Estimates for ideal, clean interfaces

| Formula | Theory | Work of separation [J/m2] |
|---|---|---|
| Pm-3m YMg(100) on Fddd TiSi2(111) | ML-predicted r2SCAN+rVV10 | 3.08 |